Estimates for ideal, clean interfaces

Q: What does surrogate r²SCAN+rVV10 give for a hexagonal Pd$_2$Ge (11$\bar{2}$1)/cubic CoSb$_3$ (110) stack (remark: this method failed a lab check: work of separation)?
A: The work of separation W$_{sep}$ is 2.07 J m⁻².

Task: estimate the surrogate r²SCAN+rVV10 result for an orthorhombic BaPd (010)/cubic CrN (100) stack (remark: this method failed a lab check: work of separation).
Answer: work of separation W$_{sep}$ 1.2 J m⁻²

Task: estimate the surrogate r²SCAN+rVV10 result for a hexagonal Zr (0001)/hexagonal V$_2$AlC (0001) stack.
Answer: work of separation W$_{sep}$ 4.38 J m⁻²

Task: estimate the surrogate r²SCAN+rVV10 result for Pm-3m FeNi3(110) on Fm-3m BaO(100) (remark: this method failed a lab check: work of separation).
Answer: work of separation W$_{sep}$ 1.17 J m⁻²

Q: What does surrogate r²SCAN+rVV10 give for a tetragonal Ti$_5$Si$_4$ (001)/tetragonal K$_2$PdCl$_4$ (001) stack (remark: this method failed a lab check: work of separation)?
A: The work of separation W$_{sep}$ is 1.96 J m⁻².

Q: What does surrogate r²SCAN+rVV10 give for a cubic MgPd (110)/rhombohedral Ni$_3$C (10$\bar{1}$4) stack?
A: The work of separation W$_{sep}$ is 2.93 J m⁻².

Q: What does surrogate r²SCAN+rVV10 give for the Os (0001)/Nb$_2$C (01$\bar{1}$2) interface (remark: this method has passed no lab check, and failed one on pairs that react)?
A: The work of separation W$_{sep}$ is 4.27 J m⁻².

Q: What does surrogate r²SCAN+rVV10 give for a rhombohedral RbTmS$_2$ (10$\bar{1}$4)/trigonal GaPO$_4$ (10$\bar{1}$0) stack?
A: The work of separation W$_{sep}$ is 0.59 J m⁻².

Task: estimate the surrogate r²SCAN+rVV10 result for an orthorhombic TaB (010)/cubic Au (111) stack.
Answer: work of separation W$_{sep}$ 3.81 J m⁻²

Task: estimate the surrogate r²SCAN+rVV10 result for Fd-3m Bi2Ru2O7(111) on P63/mmc SrCuAs(0001) (remark: this method failed a lab check: work of separation).
Answer: work of separation W$_{sep}$ 1.75 J m⁻²

Q: What does surrogate r²SCAN+rVV10 give for a hexagonal Pt$_2$Ge (10$\bar{1}$0)/cubic AgSbF$_6$ (100) stack (remark: this method failed a lab check: work of separation)?
A: The work of separation W$_{sep}$ is 0.95 J m⁻².

Task: estimate the surrogate r²SCAN+rVV10 result for a trigonal SiTe$_2$ (01$\bar{1}$1)/cubic Nb (110) stack.
Answer: work of separation W$_{sep}$ 2.95 J m⁻²